# Machine-learning estimates for real and hypothetical materials

Task: estimate the ML-HSE06+SOC result for the interface of CdSe with Mg0.25Zn0.5Cd0.25Te on ZnTe(110) (remark: this method failed a lab check).
Answer: CBM of Mg0.25Zn0.5Cd0.25Te relative to CdSe 1.30 eV

Task: estimate the ML-r2SCAN result for Ti2Nd2Ge3 (space group Cmcm) (remark: 4f levels left out).
Answer: estimated electronic band gap 0.00 eV